- hexagonal HfCr3Si4Pd7 in P63/mmc: ML-DFT (r2SCAN) maximum plasma energy ħω_p 2.48 eV
- orthorhombic AuIrRhV in Pmmm: ML-DFT (r2SCAN) maximum plasma energy ħω_p 4.70 eV
- monoclinic PtTiS2 in P21/m: ML-DFT (r2SCAN) maximum plasma energy ħω_p 1.48 eV
- monoclinic LaTe3 in P21/m: ML-r²SCAN+rVV10 maximum plasma energy ħω_p 6.02 eV
- hexagonal RuMnP in P-62m: ML-DFT (r2SCAN) maximum plasma energy ħω_p 3.49 eV
- orthorhombic Mg5Sr6Ge in Cmmm: ML-DFT (r2SCAN) maximum plasma energy ħω_p 3.14 eV
- monoclinic FeCr3As4 in Pm: ML-DFT (r2SCAN) maximum plasma energy ħω_p 2.44 eV
- orthorhombic Ga2NiCa5 in Pbam: ML-DFT (r2SCAN) maximum plasma energy ħω_p 2.73 eV
- tetragonal AlGa2V in I-4m2: ML-r²SCAN+rVV10 maximum plasma energy ħω_p 1.54 eV
- trigonal Sc4Ta2Ga2B2Ir5Rh5 in P3m1: ML-DFT (r2SCAN) maximum plasma energy ħω_p 3.30 eV
- TiScCP in P-6m2: ML-DFT (r2SCAN) maximum plasma energy ħω_p 3.37 eV
- Cu3WSe5 in P-1: ML-r²SCAN+rVV10 maximum plasma energy ħω_p 2.07 eV